Machine-learned estimates follow: all values approximate what the named method would give, and none is a calculation or measurement. Some random noise has been added.

What does ML-r2SCAN+rVV10 give for the work of separation after relaxation of an interface holding 6.1 Cr atoms per square nanometre between Cr (110) and Sn-terminated Zr2SnC (0001) (remark: this method has passed no lab check, and failed one on pairs that react)? about 2.74 J/m2.
This section concerns CuPd (110) on PtCoO2 (01-12) with 3.9 C atoms per square nanometre between them (remark: this method has passed no lab check, and failed one on pairs that react), whose interfacial work of separation in ML-r2SCAN+rVV10 is 2.31 J/m2.
ML-r2SCAN puts the relaxed adhesion energy (work per area to split the interface, minimized over which surface keeps the impurity) for Pb (111) deposited over 5.2 atoms/nm² of Cl on Hf-terminated HfB2 (0001) (remark: not checked against measurements) at 0.47 J/m2.
If you need the impurity-modified work of separation for an interface holding 7.2 Cl atoms per square nanometre between Mo (110) and NbB (010) (remark: this method has passed no lab check, and failed one on pairs that react), ML-r2SCAN+rVV10 gives 0.7 J/m2.
Method: ML-r2SCAN; property: relaxed work of separation (impurity left on the energetically preferred surface); structure: the Re (0001)/Pb-terminated PbTiO3 (100) interface after the addition of Al impurities at 1.4e15 cm⁻² (remark: not checked against measurements); value: 1.0 J/m2.
Within ML-r2SCAN+rVV10, the work of separation for TiO2-terminated SrTiO3 (001) coated with Pb (001), with N at a dose of 5.8e14 cm^-2 at the boundary (remark: this method failed a lab check: a work of adhesion's change between two substrates) comes to about 0.61 J/m2.
With ML-r2SCAN, the work of separation for an interface holding S impurities at 8.6e14 cm⁻² between Mo (110) and CoSi (110) (remark: not checked against measurements) is about 0.30 J/m2.
What does ML-r2SCAN give for the relaxed work of separation of Ti-terminated Ti3SiC2 (0001) coated with TiN (001), with 9.2 atoms/nm² of P at the boundary (remark: not checked against measurements)? 1.0 J/m2.
In the ML-r2SCAN+rVV10 description of Co (0001) deposited over an amount of Al equivalent to 2/3 ML on ThO2 (111) (remark: this method failed a lab check: a work of adhesion's change between two substrates), the interfacial work of separation is about 0.6 J/m2.
The relaxed adhesion energy (work per area to split the interface, minimized over which surface keeps the impurity) obtained with ML-r2SCAN for the W (110)/Mo-terminated Mo2B (001) boundary decorated with 6.5 atoms/nm² of C (remark: not checked against measurements) is 4.9 J/m2.
The ML-r2SCAN data give the work of separation (relaxed separated slabs minus the joined interface, per unit area, with the impurity on its preferred side) for the Au (111)-on-AlF3 (01-12) interface carrying a sheet density of 2.1e14 H atoms per cm² (remark: not checked against measurements) as 0.2 J/m2.
Question: For W (110) on TiN (001) with 8.4 atoms of O per square nanometre where the two meet (remark: this method has passed no lab check, and failed one on pairs that react), what is the impurity-modified work of separation in ML-r2SCAN+rVV10? Answer: 2.00 J/m2.
ML-r2SCAN | a layer of Os (0001) on a substrate of corundum-type Al2O3 (0001) with an amount of B equivalent to 3/4 ML sandwiched between them (remark: not checked against measurements) | impurity-modified work of separation | 1.1 J/m2
ML-r2SCAN+rVV10 puts the relaxed adhesion energy (work per area to split the interface, minimized over which surface keeps the impurity) for the TiN (001)-on-C49-type TiSi2 (111) interface carrying a sheet density of 2.9e14 N atoms per cm² (remark: this method has passed no lab check, and failed one on pairs that react) at 1.6 J/m2.
